Learned estimates of DFT results for materials that may not exist

Compound & Symmetry & Functional & Formation enthalpy [eV atom⁻¹] \\
\hline
tetragonal Ca$_{6}$Cu$_{4}$RuRh & #139 & ML-r²SCAN & -0.1 \\